These calculated values have been blurred a little, so none is exact.

For Pm-3m TmAu(110) on P42/nmc ZrO2(001) (remark: this method failed a lab check: a barrier's change between two metals on one substrate; 4f levels left out), approximate r2SCAN+rVV10 with HSE06 band edges gives the electron barrier as about 0.72 eV.
The approximate r2SCAN+rVV10 with HSE06 band edges data give the electron barrier for a TiN(110) contact to single-layer WSi2N4 (remark: this method failed a lab check: a barrier's change between two contacts, against spectra) as about 0.50 eV.
Approximate r2SCAN with HSE06 band edges puts the electron barrier for CuAl on InGaP2(001) (remark: this method failed its lab check) at about 0.6 eV.
[approximate r2SCAN with HSE06 band edges] The electron barrier for GaN(0001) contacted by PtZn (remark: this method failed its lab check) is 1.5 eV.
The approximate r2SCAN+rVV10 with HSE06 band edges data give the electron barrier for an YZn(100) [Pm-3m]/Sr4As2O(001) [I4/mmm] Schottky contact (remark: this method failed a lab check: a barrier's change between two metals on one substrate) as about 0.97 eV.
The electron barrier that approximate r2SCAN+rVV10 with HSE06 band edges assigns to a Sc5Si3(0001) [P63/mcm]/Al2O3(0001) [R-3c] Schottky contact (remark: this method failed a lab check: a barrier's change between two metals on one substrate) is 2.86 eV.
